Predictions of a model fitted to DFT for materials that may not exist (not simulated directly).

[ML-DD-r2SCANH with spin-orbit coupling] F2Po (R-3m): predicted band gap = 2.0 eV
[ML-HSE] F6KLiPu (P-31c): predicted band gap = 3.9 eV
[ML-HSE] BeP2Si (R-3m): predicted band gap = 0.0 eV
[ML-G0W0 with spin-orbit coupling] As16Au2S15Si15 (P1): predicted band gap = 1.7 eV